Surrogate-model predictions

formula & functional & remark & work of separation [J/m²] \\
\hline
CoSi₂(110) (Fm3̄m)/CaCO₃(213̄4) (R3̄c) interface & ML-r²SCAN+rVV10 & this method failed a lab check: work of separation & 0.78 \\
Pnma Nb2C(100) on P6/mmm YCo5(10-10) & ML-r²SCAN+rVV10 & - & 4.72 \\
Hf(0001) (P6₃/mmc)/Cu₂GeTe₃(121) (Imm2) interface & ML-r²SCAN+rVV10 & - & 2.63 \\
ZnSnSb₂(100) (I4̄2d)/CdZnTe₂(001) (P4̄m2) [zincblende (100)] interface & ML-r²SCAN+rVV10 & - & 0.48 \\
ZrAl₃(001) (I4/mmm)/NiTe₂(0001) (P3̄m1) interface & ML-r²SCAN+rVV10 & - & 1.38 \\
CuBr(110) (F4̄3m)/Ca₂SnO₄(101) (Pbam) interface & ML-r²SCAN+rVV10 & - & 0.73 \\
SrAg₅(0001) (P6/mmm)/TiAlN₂(001) (P4/mmm) [rock salt (100)] interface & ML-r²SCAN+rVV10 & - & 1.62 \\
Co(101̄1) (P6₃/mmc)/Sn(101) (I4₁/amd) interface & ML-r²SCAN+rVV10 & - & 2.87 \\
AlF₃(011̄2)–Tl(0001) interface & ML-r²SCAN+rVV10 & this method failed a lab check: a work of adhesion's change between two substrates & 0.31 \\
P6/mmm SrAg5(0001) on Fm-3m CaF2(110) & ML-r²SCAN+rVV10 & this method failed a lab check: work of separation & 0.72 \\
Ag(100) (Fm3̄m)/Y₂C₃(100) (I4̄3d) interface & ML-r²SCAN+rVV10 & - & 1.62 \\
ScAuSn(100) (F4̄3m)/CuAlO₂(011̄2) (R3̄m) interface & ML-r²SCAN+rVV10 & - & 1.05 \\